Neural-network predictions (not first-principles results):

1. Sc2Cu6SiW in P2/c: ML-DFT-r2SCAN predicted band gap Eg 0.00 eV